Approximate values from a learned model for known or invented materials.

formula & space group & case & method & remark & result \\
\hline
CeWO$_4$(100) surface & C2/c, no. 15 & from the bulk band edges & ML-r²SCAN+U & - & E$_{vac}$ − E$_{VBM}$ 3.8 eV \\
Ti$_2$RuBe(110) surface & P4/mmm, no. 123 & - & ML-r2SCAN meta-GGA & - & WF 4.5 eV \\
MnCuP$_6$ & C2/m, no. 12 & - & ML-r2SCAN meta-GGA & - & estimated energy gap 0.0 eV \\
amorphous In45Mg41Ge14 oxide & - & - & ML-r²SCAN+rVV10 & a learned potential made the glass & Young's modulus (Y) 111 GPa \\
Ir(001)/N-terminated MoN(11$\bar{2}$0) (δ-MoN structure) interface & - & - & ML-r²SCAN+rVV10 & this method failed a lab check & work of separation W$_{sep}$ 3.1 J/m^2 \\
La2MnCrO6 & P-1 & (102) surface & ML-r2SCAN meta-GGA & - & E$_{vac}$ − E$_{VBM}$ 4.4 eV \\
a-Zn$_{0.41}$Zr$_{0.36}$In$_{0.23}$O$_x$ & - & - & ML-r²SCAN+rVV10 & a learned potential made the glass & energy of formation ΔE$_f$ -2.5 eV per atom \\
Y$_4$Ir$_3$(103) surface & I4/mmm, no. 139 & - & ML-r2SCAN meta-GGA & - & surface energy 1.3 J/m^2 \\
C2H5NaO6P2Zn & P21/c & - & ML-r²SCAN+rVV10 & - & CBM effective mass 0.7 m0 \\
CaIrZn11 & C2/m & - & ML-r2SCAN meta-GGA & - & Drude plasma energy ħΩ_p 4.6 eV \\
Sn$_3$S$_4$ & Fd$\bar{3}$m, no. 227 & - & ML-r2SCAN meta-GGA & - & K$_0$ 52 GPa \\
junction between AlInN (Al fraction 0.375) and InAlN (In fraction 0.125), (10$\bar{1}$0) orientation, at the in-plane lattice constant of GaN & - & - & ML-HSE06+SOC & this method failed a lab check & valence band lineup (Al$_{0.375}$In$_{0.625}$N measured from In$_{0.125}$Al$_{0.875}$N) 0.7 eV \\
InP & F$\bar{4}$3m, no. 216 & In vacancy hopping, ion charge: 3, path: the easiest & ML-r²SCAN on a learned potential's paths & - & migration barrier E$_m$ 1.6 eV \\
ordered Mg$_{0.75}$Cd$_{0.25}$Te & P$\bar{4}$3m, no. 215 & point defect $\mathrm{Nd_{Cd}}$ & ML-HSE06 hybrid DFT & further charges may be stable; 4f levels left out & (+/0) thermodynamic transition level above the valence band edge 2.6 eV \\
YGa/Ga$_2$AsP(001) & - & - & ML-r²SCAN with HSE06 band edges & this method failed a lab check & electron Schottky barrier 0.8 eV \\
a-HfO$_2$/CrTi interface & - & - & ML-r2SCAN meta-GGA & a learned potential made the glass; this method failed a lab check & effective work function of the metal on the dielectric 3.6 eV \\